Pr2Mo2O7 (I41/a); ML-r2SCAN+U; α_V/3 at 300 K: 8.6 ppm/°C
orthorhombic Ru₂Sr₂O₅ (Pbcm, No. 57); ML-r2SCAN+U; m_e*: 3.2 m₀
hexagonal ordered TiSn₀.₅Si₀.₅ (P6₃/mmc, No. 194); ML-PBEsol+SOC; electron-phonon resistivity at 300 K: 25.6 μΩ·cm
amorphous Zr0.6Y0.4O1.8 on GaN; ML-r2SCAN with hybrid band edges (remark: a learned potential made the glass; this method failed a lab check); conduction band offset of Zr₀.₆Y₀.₄O₁.₈ with respect to GaN: 1.43 eV
(1 0 0)-oriented monoclinic ScLiNa₂F₆ surface (P2₁/c, No. 14), from the bulk band edges; ML-DFT (r2SCAN); ionization potential: 9.00 eV
orthorhombic Ce₂HfN₄ (Pnma, No. 62); ML-r2SCAN+rVV10; shear modulus μ: 74 GPa
hexagonal MoP(0001)/rhombohedral Zr₃O(0001) interface; ML-r2SCAN+rVV10 (remark: this method failed a lab check); separation work: 5.39 J/m²
AlAsP (P fraction 0.125)/InAlP (In fraction 0.5625) heterojunction on Si₀.₀₃₁₂₅Ge₀.₉₆₈₇₅(110); ML-HSE06+SOC (remark: this method failed a lab check); conduction band offset of In₀.₅₆₂₅Al₀.₄₃₇₅P with respect to AlAs₀.₈₇₅P₀.₁₂₅: 0.06 eV
LaCa2CuZn2Si3 (Cmcm), (112) surface; ML-DFT (LDA); workfunction: 3.75 eV
trigonal Be₃Cu₂Ge (P3̄m1, No. 164); ML-DFT-PBEsol; shear modulus μ: 46.4 GPa
orthorhombic La₃O₄Br (Cmcm, No. 63), temperature: 300; ML-DFT (r2SCAN); lattice contribution to the thermal conductivity at 300 K (directional average, single isotope per element, r2SCAN + BTE): 3.8 W/m-K
Fm-3m SrF2(110) on I41/a CaWO4(001), fit 2; ML-r2SCAN+rVV10 with HSE06 band edges; valence band offset of SrF₂ with respect to CaWO₄: -1.46 eV